Estimated by a model fitted to DFT

ML-HSE06 hybrid DFT run on monoclinic hafnium oxide, nearest-neighbor W_{Hf}–Si_{O} pair finished: binding energy (positive if they attract) (Si_O(-2) + W_Hf(0) → Si_O–W_Hf(-2)) = 1.17 eV
surrogate HSE06 hybrid DFT run on monoclinic gallium oxide, nearest-neighbor La_{Ga}–As_{Ga} pair (remark: shallow levels aren't counted) finished: transition level above valence band (+2/0) = 2.9 eV
estimated HSE06 hybrid DFT run on α-quartz silica, nearest-neighbor O_{i}–Mg_{Si} pair finished: binding energy (positive if they attract) (between neutral defects) = 2.5 eV
ML-predicted r2SCAN meta-GGA run on SiC in P63mc, Sn migration by the vacancy mechanism, 4H, on C's site, paired with a vacancy of C, charge -2 finished: migration barrier = 5.13 eV
surrogate HSE06 hybrid DFT run on silicon, nearest-neighbor Zn_{Si}–Au_{Si} pair (remark: shallow levels aren't counted) finished: transition level above valence band (-1/-2) = 1.11 eV
ML-HSE06 hybrid DFT run on magnesium oxide, nearest-neighbor Mn_{Mg}–B_{Mg} pair finished: binding energy (positive if they attract) (Fermi level at mid-gap) = 0.59 eV